{"compound": "Hf2ZrAu", "space_group": "P4/mmm", "method": "ML-r2SCAN", "formation energy [eV atom⁻¹]": -0.3}
{"compound": "Ga2(HPO3)3", "space_group": "P6_3/m", "method": "ML-r2SCAN", "valence-band hole effective mass [mₑ]": 10}